# Estimates from a network trained on simulations for known or invented materials (not first-principles results)

| Crystal | Symmetry | Case | Functional | Remark | Transition level above valence band (0/-1) [eV] |
|---|---|---|---|---|---|
| DyTa3S6 | P6_322 | W-for-Ta substitution | ML-HSE | further charges may be stable; 4f levels left out | 1.16 |
| silver aluminate | R-3m | Ni-for-Al substitution | ML-HSE | further charges may be stable | 0.87 |
| sodium hexafluoroarsenate | R-3 | F-site vacancy | ML-DD-RSH-CAM | further charges may be stable | 9.34 |
| GaAlAs2 | R3m | As self-interstitial | ML-HSE | further charges may be stable | 0.98 |
| ZrSnS3 | Pnma | In-for-Sn substitution | ML-r2SCAN+rVV10 with HSE06 band edges | further charges may be stable | 0.75 |
| Cu10Te4S13 | Cm | N-for-S substitution | ML-HSE | further charges may be stable | 0.11 |
| platinum disulfide | P-3m1 | F-for-S substitution | ML-r2SCAN+rVV10 with HSE06 band edges | further charges may be stable | 1.13 |
| SrP2 | P2_1/c | Se-for-P substitution | ML-r2SCAN with HSE06 band edges | further charges may be stable | 0.94 |
| C14H13N3OS | P-1 | H self-interstitial | ML-HSE | further charges may be stable | 2.53 |
| ScInS3 | Cmc2_1 | Mg-for-Sc substitution | ML-HSE | further charges may be stable | 0.16 |
| hafnium oxide | Pca2_1 | Ti-for-Hf substitution | ML-r2SCAN with HSE06 band edges | further charges may be stable | 3.78 |
| lead tin fluoride | P4/nmm | F-site vacancy | ML-DD-RSH-CAM | further charges may be stable | 4.35 |
| AgDyS4 | P4/nbm | Ag-site vacancy | ML-r2SCAN+rVV10 with HSE06 band edges | further charges may be stable; 4f levels left out | 0.00 |
| NaSm3SiS7 | P6_3 | Na on the Sm site | ML-HSE | further charges may be stable; 4f levels left out | 0.49 |
| K5Au3Hf4O12 | C2/m | Al-for-Hf substitution | ML-r2SCAN with HSE06 band edges | further charges may be stable | 0.74 |
| rubidium tungstate | C2/m | Al-for-W substitution | ML-r2SCAN with HSE06 band edges | further charges may be stable | 2.85 |
| LiIn3AlGeSb3 | P1 | Sn-for-Sb substitution | ML-HSE | further charges may be stable | 0.02 |
| MgSnSbP | I2_12_12_1 | Ga-for-Sn substitution | ML-HSE | further charges may be stable | 0.01 |
| Mg2V2CdWO11 | P-4 | Ti-for-W substitution | ML-r2SCAN with HSE06 band edges | further charges may be stable | 1.29 |
| Cu3VSe4 | P-43m | Br on Se's site | ML-HSE | further charges may be stable | 1.03 |
| Y2(ZrN2)3 | R-3c | Mn-for-Y substitution | ML-r2SCAN with HSE06 band edges | further charges may be stable | 1.09 |
| CPN3 | C2 | N on P's site | ML-r2SCAN with HSE06 band edges | further charges may be stable | 2.62 |
| Rb2Ca6Si4O15 | P2/c | Rb on the Ca site | ML-HSE | further charges may be stable | 0.72 |
| BAl2As3 | Cc | As self-interstitial | ML-HSE | further charges may be stable | 0.94 |
| Ag2ScInO4 | P-3m1 | N-for-O substitution | ML-DD-RSH-CAM | further charges may be stable | 1.53 |
| Cs2Rb2P2O7 | P-1 | O self-interstitial | ML-HSE | further charges may be stable | 2.80 |
| cadmium sulfide | F-43m | C-for-S substitution | ML-r2SCAN with HSE06 band edges | further charges may be stable | 1.45 |
| AgCu2TaSe4 | Pma2 | Se on Cu's site | ML-r2SCAN with HSE06 band edges | further charges may be stable | 0.94 |
| Sr2SeO4 | P-4m2 | O self-interstitial | ML-HSE | further charges may be stable | 1.91 |
| ScInMo3O12 | P2_1 | In on the Mo site | ML-r2SCAN with HSE06 band edges | further charges may be stable | 2.62 |
| Pd3As2S8 | P-3m1 | Cl-for-S substitution | ML-HSE | further charges may be stable | 1.85 |
| AgBi3O2(PO4)2 | P1 | Ag self-interstitial | ML-r2SCAN with HSE06 band edges | further charges may be stable | 2.56 |